Surrogate-model predictions

Q: What does ML-predicted HSE06 give for the zinc-vacancy pair (Zn_Al–v_O) in θ-Al₂O₃ (No. 12)?
A: The binding energy E_b for (Zn_Al-v_O)¹⁻ from Zn_Al¹⁻ + v_O⁰ (positive means attraction) is 1.11 eV.

Q: What does surrogate HSE06 give for S on Si's site next to interstitial Cr in diamond cubic Si (Fd-3m)?
A: The binding energy E_b for Fermi energy at the valence band edge (positive means attraction) is -0.11 eV.

Task: estimate the estimated HSE06 result for the lanthanum-zirconium pair (La_Al–Zr_Al) in wurtzite AlN.
Answer: binding energy E_b for Fermi energy at the conduction band edge (positive means attraction) 0.51 eV

Q: What does ML-HSE06 give for S on N's site next to interstitial Mn in β-Si3N4 (P63/m)?
A: The binding energy E_b for Fermi energy at mid-gap (positive means attraction) is 0.16 eV.

Q: What does ML-predicted HSE06 give for Be on Ga's site next to Li on Ga's site in zinc-blende GaP (F-43m)?
A: The binding energy E_b for (Be_Ga-Li_Ga)⁰ from Be_Ga¹⁻ + Li_Ga⁰ + h⁺ (positive means attraction) is 0.38 eV.

Task: estimate the surrogate HSE06 result for Ba on Hf's site next to Ta on Hf's site in HfO2 (Pca21).
Answer: binding energy E_b for (Ba_Hf-Ta_Hf)⁵⁻ from Ba_Hf²⁻ + Ta_Hf³⁻ (positive means attraction) -0.44 eV

Q: What does estimated HSE06 give for Ge on Zr's site next to interstitial vanadium (V, which isn't a vacancy) in monoclinic ZrO2 (P21/c)?
A: The binding energy E_b for (Ge_Zr-vanadiumᵢ)¹⁺ from Ge_Zr⁰ + vanadiumᵢ¹⁺ (positive means attraction) is 1.02 eV.

Q: What does surrogate HSE06 give for La on Sn's site next to Mg on Sn's site in rutile SnO2 (P42/mnm)?
A: The binding energy E_b for Fermi energy at mid-gap (positive means attraction) is 0.43 eV.

Q: What does ML-predicted HSE06 give for the carbon-niobium pair (C_As–Nb_Ga) in CuAu-I ordered InGaAs₂ (No. 115) (alloy in an ordered configuration)?
A: The binding energy E_b for (C_As-Nb_Ga)¹⁻ from C_As¹⁻ + Nb_Ga⁰ (positive means attraction) is 0.22 eV.

Q: What does ML-predicted HSE06 give for the germanium-yttrium pair (Ge_Zn–Y_Zn) in wurtzite ZnO?
A: The binding energy E_b for (Ge_Zn-Y_Zn)³⁺ from Ge_Zn²⁺ + Y_Zn¹⁺ (positive means attraction) is -0.82 eV.

Q: What does surrogate HSE06 give for the niobium-nitrogen pair (Nb_Si–Nᵢ) in 4H-SiC (No. 186)?
A: The binding energy E_b for neutral defects (positive means attraction) is 1.79 eV.

Task: estimate the surrogate HSE06 result for Ba on Ga's site next to interstitial Ga in β-Ga2O3 (C2/m).
Answer: binding energy E_b for neutral defects (positive means attraction) 3.77 eV